Formula	Symmetry	Functional	Energy at which direct absorption first reaches 10 per micrometre [eV]
Li2SrSiS4	I-42m	ML-r²SCAN+rVV10 shifted to the HSE06 gap	5.29
HgTiBr6	C2/m	ML-r²SCAN+rVV10 shifted to the HSE06 gap	2.56
LiICl2	C2/m	ML-r²SCAN+rVV10 shifted to the HSE06 gap	4.00
Cu3In2O6	I4/mmm	ML-r²SCAN shifted to the HSE06 gap	3.11
Eu2I3Br	P3m1	ML-r²SCAN+rVV10 shifted to the HSE06 gap	3.69
Mg2BiGaO6	P21/c	ML-r²SCAN shifted to the HSE06 gap	3.29
Cs3Ba2B6O12F	P63/m	ML-r²SCAN shifted to the HSE06 gap	7.84
LiTlPaF6	P-31c	ML-r²SCAN+rVV10 shifted to the HSE06 gap	6.85
BaLaCuTe3	P21/m	ML-r²SCAN+rVV10 shifted to the HSE06 gap	2.77
C5H5Cl3GaN	P21/c	ML-r²SCAN+rVV10 shifted to the HSE06 gap	5.44
ScGaCO	P63mc	ML-r²SCAN shifted to the HSE06 gap	3.47
Cs3BiNp2S6	C2	ML-r²SCAN+rVV10 shifted to the HSE06 gap	2.55
MnFe2IrO6	I212121	ML-r²SCAN+U shifted to the HSE06 gap	1.55
Sr3Ce2ThP6	C2/m	ML-r²SCAN+rVV10 shifted to the HSE06 gap	1.56
Cs2Cd3S4	P42/mcm	ML-r²SCAN+rVV10 shifted to the HSE06 gap	3.91
Sr3Ga3Ir3Se5O10	C2/m	ML-r²SCAN shifted to the HSE06 gap	2.26